compound	theory	remark	electron barrier [eV]
Fm-3m Ag(110) contact to Pnma TcP3(100)	ML-r²SCAN+rVV10 with HSE06 band edges	this method failed a lab check	0.37